Machine-learning estimates, not calculations

With estimated HSE06, we obtain for substitutional As on the Si site adjacent to an interstitial Mn atom in 4H-SiC in P63mc, no. 186 (remark: shallow levels aren't counted) a (2+/1+) level relative to the valence band maximum of 1.52 eV.
Calculations on substitutional F on the S site adjacent to substitutional Lu on the Mo site in 2H-MoS2 in P63/mmc, no. 194 with ML-HSE06 (remark: shallow levels aren't counted) yield a (0/1-) level relative to the valence band maximum of 0.98 eV.
Calculations on W on Zr's site next to interstitial K in monoclinic ZrO2 in P21/c with surrogate HSE06 (remark: shallow levels aren't counted) yield a (1+/0) level relative to the valence band maximum of 4.5 eV.
With ML-estimated HSE06, we obtain for substitutional Sn on the Al site adjacent to substitutional Y on the Al site in sapphire (Al2O3) (remark: shallow levels aren't counted) a (1-/2-) level relative to the valence band maximum of 8.04 eV.